Machine-learning estimates, not calculations

## 2H-WSe2, single Cu interstitial next to the F-on-Se substitution
surrogate HSE06 results
remark: shallow levels aren't counted
position of the 0/-1 level above the VBM: 1.42 eV

## tetragonal ZrO2, S on interstitial sites in the -2 charge state
estimated r2SCAN results
migration barrier: 1.19 eV

## monoclinic HfO2, complex of O at a Hf site and Si substituting for Hf
surrogate HSE06 results
remark: shallow levels aren't counted
transition level for -5/-6 relative to the VBM: 5.58 eV

## orthorhombic Si2N2O, nearest-neighbour pair of a vacant N site and an empty N lattice site
ML-predicted HSE06 results
remark: shallow levels aren't counted
E(+2/+1) − E_VBM: 1.85 eV

## Si3N4 (P63/m), Te migration by the interstitial mechanism, β-phase, charge +2
estimated r2SCAN results
migration barrier: 0.22 eV

## zinc-blende SiGe, single Li interstitial with W at a site normally held by Si as its nearest neighbour, an ordered alloy
ML-HSE06 results
remark: shallow levels aren't counted
thermodynamic charge transition level (0/-1) from the valence band: 1.04 eV

## Hf0.5Zr0.5O2 in hafnia's polar orthorhombic form, with Hf and Zr in alternate (001) planes, S on O's site next to Ta on Hf's site
ML-HSE06 results
complex binding energy for total charge -3: 0.95 eV

## wurtzite GaN (P63mc), single Co interstitial immediately neighbouring C substituting for N
estimated HSE06 results
remark: shallow levels aren't counted
+2/+1 level, VBM-referenced: 0.89 eV

## 4H-SiC, carbon vacancy next to a lithium atom at an interstitial site
surrogate HSE06 results
remark: shallow levels aren't counted
transition level above valence band (+3/+2): 0.78 eV

## cubic ZnS, vacancy on the Zn sublattice in the first coordination shell of an extra Ni atom between lattice sites
estimated HSE06 results
binding energy in the neutral charge state: 2.95 eV

## hafnon, HfSiO4, Mg on Hf's site next to N on O's site
ML-HSE06 results
binding energy (attraction positive) for Mg_Hf(-2) + N_O(+1) → Mg_Hf–N_O(-1): 1.32 eV

## wurtzite AlN, nearest-neighbour configuration of one N atom in an interstitial position and a single Cd atom replacing Al
ML-estimated HSE06 results
remark: shallow levels aren't counted
energy of the 0/-1 transition below the conduction band bottom: 2.71 eV

## 3C-GaP, one Se atom in place of a host P atom and W on the Ga sublattice side by side
ML-estimated HSE06 results
remark: shallow levels aren't counted
+1/0 ionization level above the VBM: 1.38 eV

## wurtzite ZnO (P63mc), one Si atom in place of a host O atom with the F_O substitutional defect as its nearest neighbour
surrogate HSE06 results
remark: shallow levels aren't counted
+5/+3 level relative to the VBM: 0.1 eV

## zinc-blende ZnTe, interstitial Zr atom with charge +1
ML-estimated HSE06 results
long-range migration barrier: 1.66 eV

## diamond, C_i interstitial beside Ag replacing a C atom
ML-estimated HSE06 results
remark: shallow levels aren't counted
ε(+2/+1) above the valence band maximum: 0.12 eV

## bixbyite In2O3 (Ia-3), Mo on In's site next to Mo on In's site
ML-predicted HSE06 results
remark: shallow levels aren't counted
transition level above valence band (+4/+3): 1.59 eV

## β-Ga2O3, nearest-neighbor pair of Sr at a Ga site and Si substituting for Ga
surrogate HSE06 results
energy lowering upon pairing, Si_Ga(+1) + Sr_Ga(0) → Si_Ga–Sr_Ga(+1): 0.36 eV

## Al2O3 (R-3c), Ta hopping via vacancies, corundum, on Al's site, paired with a vacancy of Al, charge -1
surrogate HSE06 results
migration enthalpy: 2.75 eV

## SnO, interstitial As carrying total charge +5, tetragonal
estimated r2SCAN results
activation energy for migration: 1.29 eV

## crystalline InGaZnO4, with Ga and Zn ordered in rows, vacancy on the Zn sublattice with the Ca-on-In substitution as its nearest neighbour
ML-predicted HSE06 results
binding energy associated with Ca_In(-1) + v_Zn(-1) → Ca_In–v_Zn(-2): -0.14 eV

## bulk hexagonal BN, B_N substitutional defect next to the Hf-on-B substitution
ML-predicted HSE06 results
remark: shallow levels aren't counted
transition level above valence band (+1/0): 2.09 eV

## anatase TiO2, fluorine atom at an interstitial site beside an I_O substitution
surrogate HSE06 results
binding energy (positive if they attract) (I_O(+5) + F_i(0) → I_O–F_i(+5)): 0.64 eV

## alpha-quartz SiO2 (P3221), C_O-Fe_Si pair
ML-estimated HSE06 results
neutral-state association energy: 2.6 eV

## diamond cubic Si, extra, interstitial lithium atom beside a cobalt interstitial
ML-HSE06 results
remark: shallow levels aren't counted
(+1/0) level measured from the valence band maximum: 1 eV

## bixbyite Y2O3, nearest-neighbour configuration of Ge occupying one Y site and one Li atom in an interstitial position
ML-HSE06 results
pair binding energy for a Fermi level at the conduction band's bottom: 1.16 eV

## alpha-Ge, nearest-neighbor pair of a Cr interstitial and As at a Ge site
ML-estimated HSE06 results
Fermi-level-dependent binding energy at mid-gap: -0.1 eV

## 2H-WS2, S_i defect and Al at a site normally held by W on neighbouring sites
ML-HSE06 results
energy gain upon Al_W(-1) + S_i(0) + h⁺ → Al_W–S_i(0): 0.8 eV